Surrogate-model predictions

When the nearest-neighbour pair of Na on the Al sublattice and substitutional Mg on the Al site in sapphire (Al2O3) is calculated with ML-HSE06, the association energy for Mg_Al(+1) + Na_Al(+1) → Mg_Al–Na_Al(+2) is 0.88 eV.
When the Lu_Si-Mg_Si complex in α-quartz SiO2 is calculated with estimated HSE06, the binding energy of the -3 complex is -1.81 eV.